SrMgO2 (Cmcm), Mg-on-Sr antisite (MgSr); ML-r²SCAN with HSE06 band edges (remark: further charges may be stable); ε(+/0) − Ev 0.7 eV
ordered BeSe0.2S0.8 (I-4m2), Be-site Al (AlBe); ML-r²SCAN+rVV10 with HSE06 band edges (remark: further charges may be stable); ε(+/0) − Ev 3.5 eV